At the ML-DFT (r2SCAN) level, the (120) face of Y2CoVN4 (space group P2_1/c) shows a γ_surf of 1.40 J/m2.

At the ML-DD-r2SCANH level, Ca2Zr3O8 (space group C2/m) shows an estimated E_gap of 6.69 eV.

According to ML-DFT (r2SCAN), the (211) surface of Ga2ReFe (space group Fm-3m) has a vacuum work function of 4.52 eV.

At the ML-DFT (r2SCAN) level, (B,Ti)O_x-inserted amorphous SiO2/HfO2 (inserted cations: 50% B, 50% Ti) (remark: a learned potential made the glass; this method failed a lab check; the HfO2 is largely crystalline) shows a threshold voltage shift ΔV_th of -0.112 V.